# ML estimates (not simulated directly)

Crystal; Theory; Remark; Result
cubic C(110) grown on CuGaTe2(110); ML-r2SCAN+rVV10 with HSE06 band edges; -; valence-band edge of C above that of CuGaTe2 -0.56 eV
InP(110) grown on Se(10-10); ML-r2SCAN+rVV10 with HSE06 band edges; -; valence-band edge of InP above that of Se -0.17 eV
NaCl(100) grown on Mg2Sn(111), fit 2; ML-r2SCAN+rVV10 with HSE06 band edges; -; valence-band edge of NaCl above that of Mg2Sn -5.49 eV
SrF2(111) grown on Sc2S3(001); ML-r2SCAN+rVV10 with HSE06 band edges; -; valence-band edge of SrF2 above that of Sc2S3 -4.59 eV
cubic LaAlO3(110) grown on GaS(0001); ML-r2SCAN+rVV10 with HSE06 band edges; -; valence-band edge of LaAlO3 above that of GaS -1.19 eV
Sr2Ge(100) grown on AlGaAs2(100) [zincblende (110)]; ML-r2SCAN+rVV10 with HSE06 band edges; -; valence-band edge of Sr2Ge above that of AlGaAs2 0.60 eV
BaO(100) grown on FeAs2(101); ML-r2SCAN+rVV10 with HSE06 band edges; -; valence-band edge of BaO above that of FeAs2 -1.40 eV
FeSi(100) grown on Th3N4(0001); ML-r2SCAN+rVV10 with HSE06 band edges; -; valence-band edge of FeSi above that of Th3N4 0.43 eV
P4/nmm NdOBr(001) on I41/amd TiO2(112); ML-r2SCAN+rVV10 with HSE06 band edges; 4f levels left out; valence-band edge of NdOBr above that of TiO2 0.78 eV
BaTe3(100) grown on ZnSiAs2(110); ML-r2SCAN+rVV10 with HSE06 band edges; -; valence-band edge of BaTe3 above that of ZnSiAs2 -0.46 eV
SrHfO3(001) grown on BP(110); ML-r2SCAN+rVV10 with HSE06 band edges; -; valence-band edge of SrHfO3 above that of BP -3.70 eV
Cu3VS4(110) grown on tetragonal GeO2(100); ML-r2SCAN+rVV10 with HSE06 band edges; -; valence-band edge of Cu3VS4 above that of GeO2 3.30 eV
Fm-3m BaF2(111) on P42/mnm MgSb2O6(100); ML-r2SCAN+rVV10 with HSE06 band edges; -; valence-band edge of BaF2 above that of MgSb2O6 -1.66 eV
P42/mcm AgTaF6(001) on P63mc ZnO(10-10); ML-r2SCAN+rVV10 with HSE06 band edges; -; valence-band edge of AgTaF6 above that of ZnO -1.42 eV
GeS(001) grown on Se(10-10); ML-r2SCAN+rVV10 with HSE06 band edges; -; valence-band edge of GeS above that of Se 0.30 eV
In4Sn3O12(001) grown on AgAlTe2(110); ML-r2SCAN+rVV10 with HSE06 band edges; -; valence-band edge of In4Sn3O12 above that of AgAlTe2 -2.66 eV
K2Se(111) grown on GaSb(110); ML-r2SCAN+rVV10 with HSE06 band edges; -; valence-band edge of K2Se above that of GaSb -0.15 eV
InP(110) grown on BPO4(100); ML-r2SCAN+rVV10 with HSE06 band edges; -; valence-band edge of InP above that of BPO4 5.99 eV
Ca3VN3(001) grown on GdNbO4(010); ML-r2SCAN+rVV10 with HSE06 band edges; 4f levels left out; valence-band edge of Ca3VN3 above that of GdNbO4 3.45 eV
P-4m2 HgCdTe2(001) [zincblende (100)] on P63/m Ca5P3O12F(11-20); ML-r2SCAN+rVV10 with HSE06 band edges; -; valence-band edge of HgCdTe2 above that of Ca5P3O12F 2.86 eV
Pnma GeTe(100) on Pm-3m BaSnO3(110); ML-r2SCAN+rVV10 with HSE06 band edges; -; valence-band edge of GeTe above that of BaSnO3 2.93 eV
NdOCl(001) grown on SrF2(111); ML-r2SCAN+rVV10 with HSE06 band edges; 4f levels left out; valence-band edge of NdOCl above that of SrF2 2.16 eV
CaO(100) grown on CdGeAs2(100); ML-r2SCAN+rVV10 with HSE06 band edges; -; valence-band edge of CaO above that of CdGeAs2 -2.43 eV
R-3m YOF(0001) on P63/mmc MoTe2(0001); ML-r2SCAN+rVV10 with HSE06 band edges; -; valence-band edge of YOF above that of MoTe2 -2.39 eV